crystal	space group	method	bulk modulus B_0 [GPa]
rhombohedral Ni₂Cu₄InSb	R3̄m, No. 166	ML-DFT-r2SCAN	139
Cu6TiNbS8	P321	ML-DFT-r2SCAN	46.5
rhombohedral LiTi₂Al₃VRh	R3̄m, No. 166	ML-DFT-r2SCAN	120
Ti3Cu4Sb5As2	P1	ML-r2SCAN+rVV10	97
orthorhombic Sc₆Al₄Te₂Pd₈Pt	Cmcm, No. 63	ML-DFT-PBEsol	114
rhombohedral SnMoO₃	R3m, No. 160	ML-DFT-r2SCAN	94
Y2Mn14Ga3Se2	P4/mmm	ML-DFT-r2SCAN	65
rhombohedral Ba₃Rh₂RuO₉	R3m, No. 160	ML-DFT-r2SCAN	121